InP3 on GaAs(110) by ML-r2SCAN with HSE06 band edges (remark: this method failed a lab check) → n-type barrier height 0.66 eV
Au3RhBa3 [C2/m, #12] by ML-r2SCAN → ω_p 2.17 eV
MgCa3Se4(111) surface [Pm-3m, #221], from the bulk band edges by ML-r2SCAN → ionization energy 4.78 eV
glassy Te-Se-Ge-Al (16 at.% Se, 12 at.% Ge and 9 at.% Al, balance Te) by ML-r2SCAN+D3 (remark: a learned potential made the glass) → ΔE_f -0.08 eV atom⁻¹
amorphous Al55Ta25Ni20 oxide by ML-r2SCAN+rVV10 (remark: a learned potential made the glass) → elastic modulus (E) 129 GPa
glassy Si-Y-Te-O (cation ratio Si:Y:Te = 77:16:7) by ML-r2SCAN (remark: a learned potential made the glass) → DC dielectric constant 6.06
ordered Sr0.5Ca0.5MgMo6S8 [C2, #5] by ML-r2SCAN+rVV10 → mean κ_lat at room temperature with no phonon–isotope scattering (r2SCAN phonon BTE) 1.37 W/(m·K)
Mg4Pd12In [Im-3m] by ML-r2SCAN → shear modulus 39.7 GPa
YTa3O9 [P21/m], (10-2) surface, from the bulk band edges by ML-HSE06 → ionization energy 8.56 eV
TiIn4O8 [C2/m, #12], O monovacancy, optimal growth conditions for forming the defect by ML-r2SCAN with HSE06 band edges (remark: further charges may be stable) → formation energy ΔE_f with the Fermi level at the center of the bandgap -1.09 eV
AgPtSr2 [P2_1/m, #11] by ML-r2SCAN → estimated E_gap 0.00 eV
Ba0.5Sr0.5TiO3/BaSn0.25Ti0.75O3 on SrTiO3(001) by an ML model of a dielectric-dependent hybrid + SOC (remark: this method failed a lab check) → hole barrier from the first layer into the second layer 0.33 eV
glassy Ge-Te-Ga (35 at.% Te and 9 at.% Ga, balance Ge) by ML-r2SCAN+D3 (remark: a learned potential made the glass) → ΔE_f -0.02 eV atom⁻¹
NiSnO3 [C2/c], (110) surface by ML-r2SCAN+U → ionization energy 6.47 eV
tetragonal CsAuCl3 (112)/rhombohedral NaScO2 (10-14) interface by ML-r2SCAN+rVV10 with HSE06 band edges → hole barrier from the film into the substrate -0.13 eV
Ag2SO3 [P2_1/c, #14], N on the O site by ML-r2SCAN with HSE06 band edges (remark: further charges may be stable) → charge-state transition level (0/-) referenced to the VBM 1.12 eV